Crystal	Functional	Remark	Electron injection barrier [eV]
Au₂Pb/Si(111) Schottky contact	ML-r²SCAN with HSE06 band edges	this method failed a lab check	0.7
Be5Au on GaN(10-10)	ML-r²SCAN with HSE06 band edges	this method failed a lab check	0.7
AuGa₂/AlN(0001̄) Schottky contact	ML-r²SCAN with HSE06 band edges	this method failed a lab check	2.7
TaIr on 3C-SiC(001)	ML-r²SCAN with HSE06 band edges	this method failed a lab check	0.7
TiNi₃/N-terminated diamond(001) Schottky contact	ML-r²SCAN with HSE06 band edges	this method failed a lab check	3.4
TiOs/Ge(001) Schottky contact	ML-r²SCAN with HSE06 band edges	this method failed a lab check	0.5
Ti₂Cu₃/c-BN(110) Schottky contact	ML-r²SCAN with HSE06 band edges	this method failed a lab check	3.2
NbCrN/3C-SiC(110) Schottky contact	ML-r²SCAN with HSE06 band edges	this method failed a lab check	0.4
Hf₅Si₃/Si(111) Schottky contact, with segregated Er	ML-r²SCAN with HSE06 band edges	this method failed a lab check; 4f levels left out	0.3
RhBi on SiGe(110)	ML-r²SCAN with HSE06 band edges	this method failed a lab check	0.8
VGe2 on InP(001)	ML-r²SCAN with HSE06 band edges	this method failed a lab check	0.3
LaSi/c-BN(001) Schottky contact	ML-r²SCAN with HSE06 band edges	this method failed a lab check	3.3
Sc₅Si₃/Si(001) Schottky contact, with segregated Pd	ML-r²SCAN with HSE06 band edges	this method failed a lab check	0.3
IrO₂/Si(001) Schottky contact	ML-r²SCAN with HSE06 band edges	this method failed a lab check	0.6
ScSn₂/SiGe(001) Schottky contact	ML-r²SCAN with HSE06 band edges	this method failed a lab check	0.3
TaRu/Si(111) Schottky contact, with segregated W	ML-r²SCAN with HSE06 band edges	this method failed a lab check	0.6